Neural-network predictions for real and hypothetical materials (not calculations):

a-GeAsTeS (atomic ratio Ge:As:Te:S = 54:5:16:25) was studied in ML-r2SCAN with HSE06's shift (remark: a learned potential made the glass; this method failed a lab check), where its predicted Tauc-plot optical bandgap equals 0.48 eV. Within ML-r2SCAN, O2FeZn (space group Fm-3m) is found to have a shear modulus μ of 55 GPa. a-GeSeS (atomic ratio Ge:Se:S = 53:8:39) was studied in ML-r2SCAN+rVV10 (remark: a learned potential made the glass), where its Young's modulus E equals 37.5 GPa. Within ML-r2SCAN+rVV10 with HSE06 band edges, a Ti3InN (100) contact on BaB2Se6 (001) (remark: this method failed a lab check) is found to have an n-type SBH of 1.15 eV. the ZnTe/Hg0.0625Zn0.875Cd0.0625Se0.4375Te0.5625 heterojunction, pseudomorphic on InP(001) was studied in ML-HSE06 + spin-orbit coupling (remark: this method failed a lab check), where its valence band lineup (ZnTe measured from Hg0.0625Zn0.875Cd0.0625Se0.4375Te0.5625) equals 0.34 eV. Within an ML model of a dielectric-dependent hybrid + spin-orbit coupling, the LaScO3/Ba0.5Sr0.5Hf0.5Ge0.5O3 heterojunction, pseudomorphic on BaSn0.5Ti0.5O3(001) (remark: this method failed a lab check) is found to have a conduction band lineup (Ba0.5Sr0.5Hf0.5Ge0.5O3 measured from LaScO3) of 0.08 eV. Ta4W4InS (space group I4mm) was studied in ML-r2SCAN, where its formation energy from the elements equals -0.18 eV atom⁻¹. Within ML-r2SCAN+U, a (001)-oriented Ga2MoO6 surface (space group C2) (from the bulk band edges) is found to have a VBM depth below vacuum of 8.84 eV. the La0.5Y0.5ScO3/PbHf0.5Ti0.5O3 heterojunction, pseudomorphic on LaScO3(001) was studied in an ML model of a dielectric-dependent hybrid + spin-orbit coupling (remark: this method failed a lab check), where its conduction band lineup (PbHf0.5Ti0.5O3 measured from La0.5Y0.5ScO3) equals -2.06 eV. Within ML-r2SCAN+rVV10, NaVO2(OH)2 (space group C2/c) is found to have a predicted energy gap of 3.54 eV. Sulfur-site phosphorus (P_S) in shandite Co3InSnS2 was studied in ML-r2SCAN with HSE06 band edges (remark: further charges may be stable), where its acceptor level (0/-1) above Ev equals 0.09 eV. Within ML-RPBE, a (01-12)-oriented PdRu surface (space group R-3) is found to have a DFT (RPBE) adsorption energy for N* of -0.19 eV. Within ML-r2SCAN with HSE06's shift, a-Hf–Al–La–Y–O–N (22 at.% Hf, 6.9 at.% Al, 5.4 at.% La, 4.2 at.% Y, 46.7 at.% O and 14.7 at.% N) (remark: a learned potential made the glass; this method failed a lab check) is found to have a predicted Tauc-plot optical bandgap of 3.91 eV. Within ML-r2SCAN, ScPt4B8 (space group I4/mmm) is found to have a predicted energy gap of 0.00 eV. Within ML-r2SCAN+rVV10, Fe (110) in contact with SrO (110) (rock salt type) (remark: this method failed a lab check) is found to have a separation work of 1.71 J/m^2. Within ML-r2SCAN+rVV10, the (103) surface of Cu2HgZn2 (space group I4/mmm) is found to have a surface energy of 1.15 J/m^2. CuZn(110) on Na2O(110) (antifluorite structure) was studied in ML-r2SCAN+rVV10 (remark: this method failed a lab check), where its separation work equals 1.13 J/m^2. TlH2BrCl2 (space group P21212) was studied in ML-r2SCAN, where its predicted energy gap equals 4.33 eV. Within ML-r2SCAN with HSE06 band edges, TiIr on top of In2AsP (001) (remark: this method failed a lab check) is found to have an n-type SBH of -0.12 eV. Within an ML model of a dielectric-dependent hybrid + spin-orbit coupling, the β-Sc0.5In0.25Ga1.25O3/β-AlIn0.25Ga0.75O3 heterojunction, pseudomorphic on β-Al0.5Ga1.5O3(010) (remark: this method failed a lab check) is found to have a valence band lineup (β-Sc0.5In0.25Ga1.25O3 measured from β-AlIn0.25Ga0.75O3) of 0.18 eV. Ge2Ga3VS8 (space group Fmm2) was studied in ML-r2SCAN, where its shear modulus μ equals 24.0 GPa. MgHf2Ni2 (space group P4/mbm) was studied in ML-r2SCAN, where its formation energy from the elements equals -0.34 eV atom⁻¹. Within ML-r2SCAN and HSE06, Ba2ScOsO6 (space group Fmm2) is found to have a total (electronic + ionic) dielectric constant of 23.6. Within ML-r2SCAN, Cr in Cu at 400 K is found to have a ΔG_seg (bulk → GB) of -0.32 eV.